Learned estimates of DFT results (not calculations).

Ge/In0.5625Al0.4375As on AlAs0.375Sb0.625(001) by ML-HSE06 + spin-orbit coupling (remark: this method failed a lab check) → valence band step from In0.5625Al0.4375As to Ge 0.9 eV
Ta2Se(001)/rhombohedral Ga2O3(0001) by ML-r²SCAN+rVV10 (remark: this method failed a lab check) → interface separation energy 0.5 J/m^2
MoNiSn (space group Pnma) by ML-r²SCAN, quasi-harmonic to first order → average linear CTE at 300 K (r2SCAN) 10 ppm/K
TiN(001)/Sn-terminated CaSnO3(010) stack by ML-r²SCAN+rVV10 with HSE06 band edges → n-type barrier height 0.5 eV
Zn3Cu2Si5Ge5O25 (space group P-1) by ML-r2SCAN → optical dielectric constant calculated with r2SCAN 3.0
TaIn3Se2 (space group R3m) by ML-r²SCAN+rVV10 → formation energy -0.4 eV atom⁻¹
TaHfMgN3 (space group R3m) by ML-r2SCAN → formation energy -1.5 eV atom⁻¹
Mo2Cu3Co3La8O24 (space group P21/c) by ML-PBE0 → high-frequency dielectric constant ε_∞ 5.2
ML WSe2–a-Y0.6Ta0.4O1.9 interface by ML-r²SCAN with hybrid band edges (remark: a learned potential made the glass; this method failed a lab check) → electron barrier height 1.8 eV
Bi2Sr2KO7 (space group I4mm) by ML-r²SCAN+rVV10 → shear modulus G 54 GPa
Sb2Ru12Ga7 (space group P-6m2), (11-22) surface by ML-RPBE → energy of adsorption of CO (GGA-RPBE) -2.0 eV
amorphous Lu0.7Si0.3O1.65 on monolayer MoS2 by ML-r²SCAN with hybrid band edges (remark: a learned potential made the glass; this method failed a lab check) → electron barrier height 3.1 eV